ML-HSE06 gives MnOAt3 [P42/mnm] an estimated band gap of 0.00 eV.
ML-r2SCAN with hybrid band edges predicts that Ga2AsSb covered by a-Ti0.7Sc0.3O1.85 (remark: a learned potential made the glass; this method failed a lab check) has an electron barrier of 1.26 eV.
ML-r2SCAN+rVV10 with HSE06 band edges predicts that an interstitial H atom in MnIn4As4S [R3m] (remark: further charges may be stable) has a transition level above valence band (+1/0) of 0.62 eV.
ML-r²SCAN predicts that ScIrZn [Cmcm] has a plasma frequency of 4.36 eV.
ML-r2SCAN+rVV10 with HSE06 band edges predicts that the Cu(110)–monolayer phosphorene interface (remark: this method failed a lab check) has an electron barrier of 0.44 eV.
ML-r2SCAN+U gives a (11-3) slab of Mg3NiO4 [Cm] (from the bulk band edges) an ionization potential of 4.84 eV.
ML-r2SCAN+rVV10 with HSE06 band edges gives Hf(0001) on BN(0001) (layered boron nitride structure) an electron barrier of 2.70 eV.
ML-r²SCAN gives a (10-11) slab of Zn3Ta2B3 [R-3m] a surface energy of 2.10 J/m².